Within ML-r2SCAN+rVV10, tetragonal Ca₄Te₃S (space group No. 123) is found to have a CBM effective mass of 0.40 m0.